Estimated by a model fitted to DFT

film of face-centered cubic Rh(111) on NaCl-type KH(100) by ML-estimated r²SCAN+rVV10 (remark: this method failed a lab check: work of separation) → work per unit area to separate the interface into two free surfaces 1.35 J/m²
I-42d CuInSe2(103) on F-43m BeTe(110) by ML-estimated r²SCAN+rVV10 → work per unit area to separate the interface into two free surfaces 0.45 J/m²
film of cubic MgSe(100) on stannite-type Cu₂CdGeTe₄(001) by ML-estimated r²SCAN+rVV10 → work per unit area to separate the interface into two free surfaces 0.38 J/m²
film of monoclinic Ni₅Ge₃(100) on cubic InSb(100) by ML-estimated r²SCAN+rVV10 (remark: this method failed a lab check: work of separation) → work per unit area to separate the interface into two free surfaces 2.24 J/m²
film of 3C-Ag(100) on orthorhombic Sc₂Te₃(001) by ML-estimated r²SCAN+rVV10 (remark: this method failed a lab check: work of separation) → work per unit area to separate the interface into two free surfaces 0.92 J/m²
film of hexagonal Ru(0001) on trigonal HfS₂(0001) by ML-estimated r²SCAN+rVV10 (remark: this method failed a lab check: work of separation) → work per unit area to separate the interface into two free surfaces 1.51 J/m²
Fm-3m Co(111) on R-3c Ti2O3(0001) by ML-estimated r²SCAN+rVV10 → work per unit area to separate the interface into two free surfaces 2.51 J/m²
film of face-centered cubic Pb(110) on cubic LiBr(100) by ML-estimated r²SCAN+rVV10 (remark: this method failed a lab check: work of separation) → work per unit area to separate the interface into two free surfaces 0.28 J/m²
film of tetragonal TiAl(101) on cubic CuBr(100) by ML-estimated r²SCAN+rVV10 (remark: this method failed a lab check: work of separation) → work per unit area to separate the interface into two free surfaces 1.81 J/m²
Im-3m Mo(110) on F-43m CuI(100) by ML-estimated r²SCAN+rVV10 (remark: this method failed a lab check: work of separation) → work per unit area to separate the interface into two free surfaces 1.9 J/m²
film of orthorhombic K₂PtS₂(001) on cubic Li₂Se(110) by ML-estimated r²SCAN+rVV10 → work per unit area to separate the interface into two free surfaces 0.46 J/m²
film of monoclinic NbSe₃(001) on orthorhombic Sr₃GeO(001) by ML-estimated r²SCAN+rVV10 (remark: this method failed a lab check: work of separation) → work per unit area to separate the interface into two free surfaces 1.47 J/m²
film of cubic YB₁₂(111) on hexagonal WS₂(0001) by ML-estimated r²SCAN+rVV10 (remark: this method failed a lab check: work of separation) → work per unit area to separate the interface into two free surfaces 0.54 J/m²
WB(110) with a Bi(0001) overlayer by ML-estimated r²SCAN+rVV10 (remark: this method has passed no lab check, and failed one on pairs that react) → reversible work per unit area to separate the interface into two free surfaces 1.02 J/m²
film of hexagonal Ho(0001) on cubic BaZrO₃(100) by ML-estimated r²SCAN+rVV10 (remark: this method failed a lab check: work of separation) → work per unit area to separate the interface into two free surfaces 2.03 J/m²
film of trigonal Ta₂C(0001) on orthorhombic Pd₇Se₄(110) by ML-estimated r²SCAN+rVV10 → work per unit area to separate the interface into two free surfaces 4.06 J/m²
film of rhombohedral Ni₃Se₂(011̄2) on rhombohedral RbErO₂(0001) by ML-estimated r²SCAN+rVV10 (remark: this method failed a lab check: work of separation) → work per unit area to separate the interface into two free surfaces 0.47 J/m²
film of orthorhombic Zr₃AlN(010) on MgCu2-type ZrW₂(111) by ML-estimated r²SCAN+rVV10 → work per unit area to separate the interface into two free surfaces 4.71 J/m²
film of face-centered cubic Th(111) on rhombohedral RbErS₂(101̄1) by ML-estimated r²SCAN+rVV10 (remark: this method failed a lab check: work of separation) → work per unit area to separate the interface into two free surfaces 1.04 J/m²
LiCl(110) with a La(111) overlayer by ML-estimated r²SCAN+rVV10 (remark: this method failed a lab check: a work of adhesion's change between two substrates) → reversible work per unit area to separate the interface into two free surfaces 0.63 J/m²
YAlO₃(010) with an Ir(111) overlayer by ML-estimated r²SCAN+rVV10 (remark: this method failed a lab check: a work of adhesion's change between two substrates) → reversible work per unit area to separate the interface into two free surfaces 2.21 J/m²
film of orthorhombic Pd₇Se₄(010) on D8m W₅Si₃(101) by ML-estimated r²SCAN+rVV10 → work per unit area to separate the interface into two free surfaces 3.17 J/m²
P6422 TaSi2(10-11) on Pbcn Mo2C(010) by ML-estimated r²SCAN+rVV10 → work per unit area to separate the interface into two free surfaces 4.16 J/m²
film of face-centered cubic Au(111) on hexagonal Ti₂AlC(0001) by ML-estimated r²SCAN+rVV10 → work per unit area to separate the interface into two free surfaces 4.27 J/m²
MoB(110) with a Mg(0001) overlayer by ML-estimated r²SCAN+rVV10 (remark: this method has passed no lab check, and failed one on pairs that react) → reversible work per unit area to separate the interface into two free surfaces 2.52 J/m²
P-3m1 SiTe2(10-10) on P4/mmm NbRu(111) by ML-estimated r²SCAN+rVV10 → work per unit area to separate the interface into two free surfaces 3.06 J/m²
film of cubic ScS(100) on cubic LaNi₂(100) by ML-estimated r²SCAN+rVV10 → work per unit area to separate the interface into two free surfaces 1.78 J/m²
film of rhombohedral MgTiO₃(011̄2) on rhombohedral NaHF₂(112̄0) by ML-estimated r²SCAN+rVV10 → work per unit area to separate the interface into two free surfaces 0.96 J/m²
film of stannite-type Ag₂ZnSnS₄(001) on cubic LiCl(100) by ML-estimated r²SCAN+rVV10 → work per unit area to separate the interface into two free surfaces 0.26 J/m²
film of cubic CdTe(110) on cubic SnTe(110) by ML-estimated r²SCAN+rVV10 → work per unit area to separate the interface into two free surfaces 0.59 J/m²
film of hexagonal VB₂(101̄2) on hexagonal YGa₂(0001) by ML-estimated r²SCAN+rVV10 → work per unit area to separate the interface into two free surfaces 3.18 J/m²
Pm-3m SrTiO3(110) on P6/mmm Li3N(10-10) by ML-estimated r²SCAN+rVV10 → work per unit area to separate the interface into two free surfaces 0.91 J/m²